Surrogate-model predictions

crystal; system; functional; remark; -2/-4 ionization level above the VBM [eV]
monoclinic HfO2; N_O-N_i complex; estimated HSE06; shallow levels aren't counted; 4